Predictions of a model fitted to DFT for known or invented materials:

With ML-r2SCAN, we obtain for La3Sc8Ga7Ag2Pd4 (P2/m) an estimated band gap of 0.00 eV. Calculations on AsP (R3m) with ML-r2SCAN+rVV10 yield an estimated band gap of 0.00 eV. Calculations on orthorhombic NiMg4O5 (Pmmn, #59) with ML-r2SCAN+U yield an estimated band gap of 3.96 eV. With ML-r2SCAN, we obtain for monoclinic Ni7Pr4Ge6 (C2/m, #12) (remark: 4f levels left out) an estimated band gap of 0.00 eV.